Estimated by a model fitted to DFT

{"formula": "monoclinic hafnia", "sg": "P2_1/c, no. 14", "case": "Se_O–Cr_i pair", "xc": "ML-estimated HSE06 hybrid DFT", "remark": "shallow levels aren't counted", "transition level above valence band (+2/+1) [eV]": 2.87}